Calculated results with some random noise added

compound  symmetry  system  theory  remark  result
zinc-blende GaAs  -  As_Ga-Sn_Ga complex  approximate HSE06  -  defect-pair binding energy for As_Ga(0) + Sn_Ga(+1) → As_Ga–Sn_Ga(+1) 0.15 eV
wurtzite GaN  -  Ga atom at an interstitial site  approximate HSE06  -  ε(+3/+2) measured down from the conduction band edge 1.5 eV
diamond  -  Mg substituting for C in the first coordination shell of B substituting for C  approximate HSE06  -  location of ε(+1/0) above the valence band edge 1.41 eV
m-ZrO2  -  substitutional Ga on the Zr site directly beside the Mg_Zr substitutional defect  approximate HSE06  the host may rearrange around Ga_Zr–Mg_Zr(-1)  binding energy (positive if they attract) (Ga_Zr(-1) + Mg_Zr(0) → Ga_Zr–Mg_Zr(-1)) 1.01 eV
quartz (SiO2)  P3221  Hf on Si's site next to interstitial Li  approximate HSE06  -  fixed-charge binding energy for Hf_Si(0) + Li_i(+1) → Hf_Si–Li_i(+1) 0.02 eV
Hf0.5Zr0.5O2 in hafnia's polar orthorhombic form, with Hf and Zr in alternate (001) planes  -  single Y atom replacing Zr as a nearest neighbour of Ga occupying one Hf site  approximate HSE06  -  binding energy of the complex formed via Ga_Hf(-1) + Y_Zr(-1) → Ga_Hf–Y_Zr(-2) 0.08 eV
SnO  P4/nmm  vanadium migration by the interstitial mechanism, tetragonal, charge +2, unpaired electrons: 3  approximate HSE  -  migration energy barrier E_m parallel to the (0 0 1) plane 1.26 eV
CuAu-I ordered InGaAs2  P-4m2  S-on-As substitution next to a single H interstitial, an ordered alloy  approximate HSE06  -  energy gain upon S_As(+1) + H_i(+1) + 2 e⁻ → S_As–H_i(0) 0.23 eV